Estimates, from a fitted model

# ML-estimated band gap [electron volts]; ML-estimated room-temperature thermal conductivity [W/(m K)]
Cr0.96Sm0.04TmS3 = 1.06 1.61
Ca0.5O6P2Zn0.5 = 6.95 2.13
F1 S1 Sr1 V1 (P4/nmm, no. 129) = 1.05 3.14
Ba2 Ga3 In3 Se14 Tl6 = 1.81 0.365
Ge0.2Sn0.8Se (Pnma, no. 62) = 0.93 0.93
Br1 Ho1 Sb2 Se4 (C2/m, no. 12) = 1.17 0.67
Ag2 In1 Se4 Tl1 = 0.93 0.70
C2 Si1 Zr1 = 1.54 22.3
Sr1.7La0.3RhO4 (P21/c) = 0.85 1.49
Bi1 Cs1 O6 Zr2 = 3.32 1.64
Al0.9Ga0.1As0.45Sb0.55 = 1.54 8.9
Mo0.92Ta0.08S2 = 1.75 41.1
Cd1 Cl12 Sb2 Tl4 = 3.09 0.331
Ge1 S2 Te2 Zn2 = 1.57 1.79
Bi1 Rb1 Te2 = 0.58 0.68
Cu1 Hf1 S3 = 1.44 1.53
Ir1 O1 Se1 = 0.87 8.4
Sr1.98Ba0.02Br2O = 4.94 1.38
Pb1 Se3 Tl1 Yb1 = 0.91 0.66
Ba1 Ge1 La2 Se6 = 1.80 0.63
B3 Nd1 S9 Tl2 = 2.36 0.84
Ge3 S8 Ta4 Te2 = 0.60 1.86
Cs3Bi0.25Sb1.75Br9 = 2.46 0.281
Na1 O4 Sn1 V1 = 1.86 3.74
Fe1 Li1 O3 Zn1 = 2.17 4.40
K0.2Cs0.8C4SO3F9 = 6.19 0.95
SeMgBi0.96Ce0.04 = 0.66 1.08
Ho2 S7 Si2 = 3.09 1.61
Zr0.84Ti0.16PbO3 = 3.70 1.39
CuGaS0.21Se1.79 = 1.71 2.94
K1.25Cs0.75SrTa2O7 = 3.77 1.77
Cs2.99K0.01GeSe3 = 2.51 0.52